At the ML-HSEsol level, CdMgLi₂BaSe₄ (I4̄2d, No. 122) shows a high-frequency dielectric constant of 5.07.
According to ML-r2SCAN, Re3Ni on amorphous SiO2 (remark: a learned potential made the glass; this method failed a lab check) has an effective gate work function φm,eff of 4.34 eV.
According to ML-r2SCAN+rVV10, amorphous Se₄₅Te₂₈W₂₇ (remark: a learned potential made the glass) has a ρ of 6.62 g/cm³.
According to ML-r2SCAN+rVV10, ordered GaTe₀.₂₅Se₀.₇₅ (P6₃mc, No. 186) has a formation enthalpy of -0.59 eV/atom.
At the ML-RPBE level, the (110) face of CrScGaSn intermetallic (F4̄3m, No. 216) shows a RPBE ΔE_ads(*C) of 2.15 eV.
At the ML-HSE06 level, a Ni dopant on a Sn site in SnMg₂SiP₄ (I4̄, No. 82) (remark: further charges may be stable) shows a (-/0) level relative to the valence band maximum of 0.65 eV.
At the ML-DD-RSH-CAM level, potassium rubidium copper fluoride (KRb₆Cu₄F₁₇) (P1, No. 1) shows a predicted energy band gap of 4.32 eV.
According to ML-r2SCAN, the (113) face of Pd₁₅PtY₄ intermetallic (P4/mmm, No. 123) has a surface formation energy of 1.59 J/m².
According to ML-HSE06, amorphous Ge₂₇S₆₂Si₁₁ (remark: a learned potential made the glass) has a predicted band gap excluding tail states of 2.92 eV.
According to ML-r2SCAN with HSE06's shift, amorphous Ga57Al43 oxynitride with 35% N (remark: a learned potential made the glass; this method failed a lab check) has a predicted optical band gap Eg from the Tauc plot of 3.34 eV.
At the ML-r2SCAN+rVV10 level, a film of Pt(111) on N-ended tungsten carbide-structured TaN(101̄2) (remark: this method failed a lab check) shows a separation work of 2.34 J/m².
According to ML-r2SCAN+rVV10, a neutral S vacancy in ZrHfScLiS₆ (C2, No. 5) (sulfur chemical potential at its upper limit) has a formation enthalpy of 4.00 eV.